Properties predicted by machine learning for possibly hypothetical materials:

Q: What does ML-HSE06 + SOC give for In0.5Al0.1875Ga0.3125As/In0.5Al0.25Ga0.25P on In0.375Al0.625As(001) (remark: this method failed a lab check)?
A: The VBO (first layer − the second layer) is 0.39 eV.

Task: estimate the ML-HSE06 + SOC result for the GaAs₀.₁₂₅P₀.₅₆₂₅Sb₀.₃₁₂₅/GeSn (Sn content 6.25%) interface, pseudomorphic on Si₀.₂₅Ge₀.₇₅(001) (remark: this method failed a lab check).
Answer: VBO (first layer − the second layer) -0.50 eV

Task: estimate the ML-HSE06 + SOC result for the SiGe (Ge content 53.125%)/SiGe (Ge content 56.25%) interface, pseudomorphic on Si₀.₂₅Ge₀.₇₅(001) (remark: this method failed a lab check).
Answer: VBO (first layer − the second layer) -0.02 eV

Q: What does ML-HSE06 + SOC give for In0.75Ga0.25As0.25P0.75/Cd0.625Mg0.375S0.6875Se0.125Te0.1875 on GaAs(001) (remark: this method failed a lab check)?
A: The VBO (first layer − the second layer) is 0.63 eV.

Task: estimate the ML-HSE06 + SOC result for the InGaAs (In content 75%)/Al₀.₅Ga₀.₅As₀.₂₅Sb₀.₇₅ interface, pseudomorphic on InAs₀.₇₅P₀.₂₅(001) (remark: this method failed a lab check).
Answer: VBO (first layer − the second layer) -0.26 eV

Q: What does ML-HSE06 + SOC give for the InAsP (P content 50%)/In₀.₁₂₅Ga₀.₈₇₅As₀.₇₅P₀.₂₅ interface, pseudomorphic on InP(001) (remark: this method failed a lab check)?
A: The VBO (first layer − the second layer) is -0.21 eV.

Q: What does ML-HSE06 + SOC give for the In₀.₂₅Ga₀.₇₅As₀.₇₅Sb₀.₂₅/In₀.₈₁₂₅Al₀.₁₈₇₅P₀.₆₈₇₅Sb₀.₃₁₂₅ interface, pseudomorphic on GaSb(001) (remark: this method failed a lab check)?
A: The VBO (first layer − the second layer) is 0.30 eV.

Q: What does ML-HSE06 + SOC give for the gallium arsenide/In₀.₅Al₀.₁₂₅Ga₀.₃₇₅As interface, pseudomorphic on InP(001) (remark: this method failed a lab check)?
A: The VBO (first layer − the second layer) is 0.23 eV.

Q: What does ML-HSE06 + SOC give for the Hg₀.₅₆₂₅Cd₀.₃₁₂₅Mg₀.₁₂₅S₀.₃₇₅Se₀.₆₂₅/In₀.₃₇₅Al₀.₆₂₅As₀.₆₈₇₅P₀.₃₁₂₅ interface, pseudomorphic on InP(001) (remark: this method failed a lab check)?
A: The VBO (first layer − the second layer) is -0.27 eV.

Q: What does ML-HSE06 + SOC give for the AlGaAs (Al content 62.5%)/InGaP (In content 75%) interface, pseudomorphic on GaAs(001) (remark: this method failed a lab check)?
A: The VBO (first layer − the second layer) is 0.05 eV.

Task: estimate the ML-HSE06 + SOC result for the In₀.₁₂₅Al₀.₁₈₇₅Ga₀.₆₈₇₅P/AlAsP (P content 93.75%) interface, pseudomorphic on GaP₀.₇₅Sb₀.₂₅(001) (remark: this method failed a lab check).
Answer: VBO (first layer − the second layer) 0.42 eV

Q: What does ML-HSE06 + SOC give for the gallium arsenide/In₀.₂₅Al₀.₇₅As₀.₃₇₅P₀.₆₂₅ interface, pseudomorphic on GaAs(001) (remark: this method failed a lab check)?
A: The VBO (first layer − the second layer) is 0.67 eV.

Task: estimate the ML-HSE06 + SOC result for InAs/In0.1875Ga0.8125As on InP(001) (remark: this method failed a lab check).
Answer: VBO (first layer − the second layer) 0.04 eV

Q: What does ML-HSE06 + SOC give for In0.1875Ga0.8125P/Zn0.5Mg0.5S0.875Se0.125 on GaAs(001) (remark: this method failed a lab check)?
A: The VBO (first layer − the second layer) is 1.43 eV.

Q: What does ML-HSE06 + SOC give for InP/In0.1875Al0.8125As on MgSe(110) (remark: this method failed a lab check)?
A: The VBO (first layer − the second layer) is -0.08 eV.

Task: estimate the ML-HSE06 + SOC result for the InGaAs (In content 6.25%)/aluminum phosphide interface, pseudomorphic on GaAs(110) (remark: this method failed a lab check).
Answer: VBO (first layer − the second layer) 0.98 eV